Machine-learning estimates, not calculations

Formula & Space group & System & Method & Migration barrier [eV] \\
\hline
Si & Fd-3m & B migration by the vacancy mechanism, diamond-cubic, on Si's site, paired with a vacancy of Si, charge -2 & ML-hybrid DFT (HSE06) & 2.24 \\
ZnTe & F-43m & S migration by the vacancy mechanism, zinc-blende, on Te's site, paired with a vacancy of Te, charge +2 & surrogate hybrid DFT (HSE06) & 1.42 \\
WC-type TaN & - & vacancy-mediated F diffusion on the Ta sublattice & ML-predicted DFT (r2SCAN) & 3.78 \\
wurtzite BeO & - & Br diffusing interstitially, +1 charge state & ML-estimated DFT (r2SCAN) & 1.67 \\
orthorhombic YF3 & - & Br diffusing interstitially, +1 charge state & ML-predicted hybrid DFT (HSE06) & 0.95 \\
C54 TiSi2 & - & vacancy-mediated O diffusion on the Si sublattice & ML-estimated DFT (r2SCAN) & 1.06 \\
GaN & - & S diffusing interstitially, -2 charge state & surrogate DFT (r2SCAN) & 1.27 \\
zircon-type HfSiO4 & - & Te diffusing interstitially, -2 charge state & ML-hybrid DFT (HSE06) & 0.61 \\
rhombohedral LiTaO3 & - & Br diffusing interstitially, +1 charge state & estimated hybrid DFT (HSE06) & 1.09 \\
α-quartz GeO2 & - & B diffusing interstitially, neutral & ML-predicted hybrid DFT (HSE06) & 1.82 \\
bulk 2H-WS2 & - & Cl diffusing interstitially, -1 charge state & ML-predicted DFT (r2SCAN) & 1.08 \\
CdTe & - & vacancy-mediated C diffusion on the Te sublattice, -2 charge state & estimated DFT (r2SCAN) & 1.91 \\
fluorite-type CaF2 & - & Ni diffusing interstitially, +1 charge state & ML-predicted DFT (r2SCAN) & 1.81 \\
zinc-blende BN & - & Co diffusing interstitially, +2 charge state & estimated DFT (r2SCAN) & 1.92 \\
bixbyite Sc2O3 & - & Sn diffusing interstitially, +4 charge state & estimated DFT (r2SCAN) & 2.19 \\
rutile SnO2 & - & H diffusing interstitially, -1 charge state & ML-estimated DFT (r2SCAN) & 0.58 \\